A fitted model's guesses for real and hypothetical materials (not simulated directly)

We ran ML-r2SCAN shifted to the HSE06 gap on orthorhombic PtZnO3 [Pnma] and found that its index of refraction for c-polarized light (589 nm) is 2.9.
We ran ML-r2SCAN+U shifted to the HSE06 gap on orthorhombic Fe2Ba2O5 [Pbam] and found that its index of refraction for c-polarized light (589 nm) is 2.2.
When trigonal InSiS3 [P-31m] is calculated with ML-r2SCAN+rVV10 shifted to the HSE06 gap, the index of refraction for c-polarized light (589 nm) is 2.6.
We ran ML-r2SCAN shifted to the HSE06 gap on K2Hf2S5 [Pnna] and found that its index of refraction for c-polarized light (589 nm) is 2.5.